Estimates from a network trained on simulations for materials that may not exist:

ML-r2SCAN+rVV10 run on melt-quenched amorphous indium-arsenic-tellurium-selenium (5 at.% In, 31 at.% As, 22 at.% Te and 42 at.% Se) (remark: a learned potential made the glass) finished: elastic modulus = 18.0 GPa
ML-r2SCAN+rVV10 run on amorphous Mo83P17 oxide (remark: a learned potential made the glass) finished: elastic modulus = 42.2 GPa
ML-r2SCAN+rVV10 run on melt-quenched amorphous InTe₉ (remark: a learned potential made the glass) finished: elastic modulus = 20.4 GPa
ML-r2SCAN+rVV10 run on amorphous Al51Yb28B13Si8 oxide (remark: a learned potential made the glass) finished: elastic modulus = 110 GPa
ML-r2SCAN+rVV10 run on amorphous Sb20W14Se66 (remark: a learned potential made the glass) finished: elastic modulus = 22.1 GPa
ML-r²SCAN run on amorphous aluminum-zirconium-gold (70 at.% Al, 18 at.% Zr and 12 at.% Au) (remark: a learned potential made the glass; the modulus is about 15% above a fully relaxed glass's) finished: elastic modulus = 112 GPa
ML-r2SCAN+rVV10 run on melt-quenched amorphous Nb-Bi-O (cation ratio Nb:Bi = 57:43) (remark: a learned potential made the glass) finished: elastic modulus = 60 GPa
ML-r2SCAN+rVV10 run on melt-quenched amorphous Hf-Mg-La-O (cation ratio Hf:Mg:La = 69:20:11) (remark: a learned potential made the glass) finished: elastic modulus = 134 GPa
ML-r2SCAN+rVV10 run on melt-quenched amorphous Zr₂₉La₉.₇O₃₈.₆N₂₂.₇ (remark: a learned potential made the glass) finished: elastic modulus = 121 GPa
ML-r2SCAN+rVV10 run on melt-quenched amorphous Ta-Y-Mg-O (cation ratio Ta:Y:Mg = 45:44:11) (remark: a learned potential made the glass) finished: elastic modulus = 109 GPa
ML-r2SCAN+rVV10 run on melt-quenched amorphous zinc-zirconium-hydrogen (65 at.% Zn, 11 at.% Zr and 24 at.% H, ρ = 2.216 g/cm³) (remark: a learned potential made the glass) finished: elastic modulus = 100 GPa
ML-r²SCAN run on amorphous iron-niobium-germanium-boron (72 at.% Fe, 9 at.% Nb, 7 at.% Ge and 12 at.% B) (remark: a learned potential made the glass; the modulus is about 15% above a fully relaxed glass's) finished: elastic modulus = 148 GPa